Learned estimates of DFT results for real and hypothetical materials (not simulated directly):

| Formula | Symmetry | Case | Method | Ionization potential (IP) [eV] |
|---|---|---|---|---|
| PbZnO2 | Pnnm | (010) surface | ML-r²SCAN | 5.05 |
| Sc2O2Te | P21/m | (10-1) surface | ML-r2SCAN+U | 4.88 |
| Cu2Y2O5 (copper yttrium oxide) | Pna21 | (1 1 0) facet | ML-r²SCAN | 4.05 |
| BeCdSi2As4 | P1 | (0 1 0) facet | ML-r2SCAN+rVV10 | 5.36 |
| BaSnIr2O6 (barium tin iridium oxide) | C2/m | (2 0 -1) facet | ML-r²SCAN | 3.76 |
| LiZnTiWO6 | R3 | (10-10) facet | ML-r2SCAN+rVV10 | 4.61 |
| Ca3Al2Ti3O12 (calcium aluminum titanium oxide) | Ia-3d | (1 1 0) facet | ML-r²SCAN | 6.17 |
| Gd2O2Po | I4/mmm | (0 0 1) facet | ML-r²SCAN | 5.75 |